Surrogate-model predictions

[ML-predicted r²SCAN+rVV10] cubic HfRu(111) with a body-centered cubic Na(111) overlayer: W_sep = 1.57 J/m^2
[ML-predicted r²SCAN+rVV10] cubic InSb(100) with a cubic ZrC(100) overlayer (remark: this method failed a lab check: work of separation): W_sep = 1.02 J/m^2
[ML-predicted r²SCAN+rVV10] P63/m Nb3Se4(10-10) on P63/mmc Re(10-11): W_sep = 2.3 J/m^2
[ML-predicted r²SCAN+rVV10] TiSi₂(001) (Cmcm) with a β-Co(100) overlayer: W_sep = 4.17 J/m^2
[ML-predicted r²SCAN+rVV10] zinc-blende AgI(111)A with a hexagonal MgB₂(101̄1) overlayer (remark: this method failed a lab check: work of separation): W_sep = 0.8 J/m^2
[ML-predicted r²SCAN+rVV10] cubic Ca(110) with a hexagonal La(0001) overlayer: W_sep = 1.3 J/m^2
[ML-predicted r²SCAN+rVV10] cubic MgAg(100) with a cubic HfW₂(100) overlayer: W_sep = 3.34 J/m^2
[ML-predicted r²SCAN+rVV10] MAX-phase Ti₂GaN(0001) with a face-centered cubic Rh(111) overlayer: W_sep = 6.3 J/m^2
[ML-predicted r²SCAN+rVV10] cubic YPd₃(100) with a B2 TmTl(100) overlayer: W_sep = 3.69 J/m^2
[ML-predicted r²SCAN+rVV10] Pt₃Sn(111) in contact with OsO₂(110) (remark: this method has passed no lab check, and failed one on pairs that react): W_sep = 2.11 J/m^2
[ML-predicted r²SCAN+rVV10] R-3c Zr3O(11-23) on Pnma SnSe(100) (remark: this method failed a lab check: work of separation): W_sep = 2.24 J/m^2
[ML-predicted r²SCAN+rVV10] A15 Nb₃Au(100) with a cubic AuZn(110) overlayer: W_sep = 3.33 J/m^2